Estimated by a model fitted to DFT

compound & symmetry & system & method & remark & result \\
\hline
tetragonal rutile SnO2 & - & interstitial Sn atom and a single Ta atom replacing Sn on neighbouring sites & surrogate HSE06 & shallow levels aren't counted & location of ε(+5/+3) above the valence band edge 1.56 eV \\
BN & F-43m & W on B's site next to a vacancy of B & ML-predicted HSE06 & shallow levels aren't counted & ε(0/-1) above the valence band maximum 3.24 eV \\
wurtzite GaN & P63mc & complex of lithium on the gallium site and yttrium replacing a gallium atom & estimated HSE06 & shallow levels aren't counted & +1/0 level relative to the VBM 0.11 eV \\
HfO2 & Pca21 & Sr at a site normally held by Hf and Sn on the Hf sublattice side by side & ML-predicted HSE06 & shallow levels aren't counted & transition level for -2/-4 relative to the VBM 4.93 eV \\
zinc-blende ZnS & - & first-neighbour pair formed by one As atom in place of a host S atom and Mg occupying one Zn site & ML-HSE06 & shallow levels aren't counted & transition level above valence band (0/-1) 1.04 eV \\
hexagonal La2O3 & - & nearest-neighbor pair of interstitial nitrogen and a manganese atom at an interstitial site & surrogate HSE06 & shallow levels aren't counted & (+6/+5) level measured from the valence band maximum 1.06 eV \\
α-Al2O3 & - & Be interstitial beside an As_Al substitution & ML-predicted HSE06 & shallow levels aren't counted & transition level above valence band (+2/0) 4.71 eV \\
InGaZnO$_{4}$ & P2/m & interstitial vanadium atom complexed with Si on the Ga site, ordered alloy structure & ML-HSE & shallow levels aren't counted & transition level above valence band (+2/+1) 2.51 eV \\
bixbyite Sc2O3 & - & nearest-neighbour configuration of W at a site normally held by Sc and a vacancy left by a missing O atom & ML-predicted HSE06 & shallow levels aren't counted & thermodynamic +1/0 level above the valence band 4.53 eV \\
monoclinic ZrO2 & - & first-neighbour pair formed by C substituting for Zr and the F interstitial & surrogate HSE06 & shallow levels aren't counted & -3/-5 level relative to the VBM 5.07 eV \\
quartz-type GeO2 & - & first-neighbour pair formed by In on the Ge sublattice and substitutional Si on the Ge site & ML-predicted HSE06 & shallow levels aren't counted & transition level above valence band (0/-1) 1.38 eV \\
hafnon (HfSiO4) & - & first-neighbour pair formed by an extra Cu atom between lattice sites and one Mg atom in place of a host Si atom & surrogate HSE06 & shallow levels aren't counted & +2/+1 level, VBM-referenced 0.57 eV \\
wurtzite ZnO & - & carbon atom occupying a zinc site paired with a vacancy on the oxygen site & ML-predicted HSE06 & shallow levels aren't counted & transition level above valence band (+1/0) 2.21 eV \\
rock-salt MgO & - & Cd_Mg-Ga_Mg pair & ML-HSE06 & shallow levels aren't counted & +1/-1 ionization level above the VBM 5.63 eV \\
2H-AlN & - & complex of W in place of one Al atom and a vacant Al site & estimated HSE06 & shallow levels aren't counted & position of the -2/-3 level above the VBM 5.41 eV \\
bulk 2H-WS2 & - & La at a site normally held by W as a nearest neighbour of a vacancy left by a missing W atom & ML-predicted HSE06 & shallow levels aren't counted & thermodynamic +1/0 level above the valence band 0.19 eV \\
wurtzite BeO & - & Cd_Be-N_O complex & surrogate HSE06 & shallow levels aren't counted & position of the +1/0 level above the VBM 1.69 eV \\
diamond cubic Si & Fd-3m & nearest-neighbor pair of a Si_i interstitial and interstitial potassium & ML-estimated HSE06 & shallow levels aren't counted & +3/+1 level, VBM-referenced 0.17 eV \\
ZB GaAs & - & carbon substituting for gallium paired with nitrogen on the arsenic site & ML-predicted HSE06 & shallow levels aren't counted & E(0/-1) − E_VBM 0.98 eV \\
3C-SiC & - & Ge at a site normally held by C directly beside the O-on-C substitution & surrogate HSE06 & shallow levels aren't counted & energy of the +1/0 transition above the valence band top 1.82 eV \\
HfZrO4 & Pc & C_Zr-In_Hf complex, an ordered alloy & ML-HSE06 & shallow levels aren't counted & ε(+2/+1) referenced to the valence band edge 0.68 eV \\
beta-Ga2O3 & - & interstitial Fe next to interstitial K & ML-predicted HSE06 & shallow levels aren't counted & (+2/+1) level measured from the valence band maximum 3.34 eV \\
diamond (C) & - & Sr on the C site beside an As atom occupying a C site & surrogate HSE06 & shallow levels aren't counted & transition level above valence band (+1/0) 2.35 eV \\
alpha-quartz SiO2 & - & vacancy left by a missing Si atom and a single Na interstitial on neighbouring sites & ML-HSE06 & shallow levels aren't counted & -1/-2 thermodynamic level (from VBM) 4.41 eV \\